Values estimated by a neural network for possibly hypothetical materials (not first-principles results)

Calculations on F₇FeGe (P2₁/c) with ML-r2SCAN0 (remark: without LO-TO splitting) yield a top optical phonon of 745 cm⁻¹.
Calculations on GaNiOTe₂ (C2/m) with ML-r2SCAN+U (remark: without LO-TO splitting) yield a top optical phonon of 549 cm⁻¹.